Estimated by a model fitted to DFT

a film of β-W(111) on CaCd2P2(0001) was studied in ML-r2SCAN+rVV10 (remark: this method failed a lab check: work of separation), where its W_sep equals 3.03 J m⁻².
a film of Ag2MoO4(110) on NaCl(110) was studied in ML-r2SCAN+rVV10, where its W_sep equals 0.7 J m⁻².
Within ML-r2SCAN+rVV10, a film of Cr5B3(001) on Hf(0001) is found to have a W_sep of 5.22 J m⁻².
Within ML-r2SCAN+rVV10, a film of LaGa2(0001) on Nb3Ge(100) is found to have a W_sep of 3.28 J m⁻².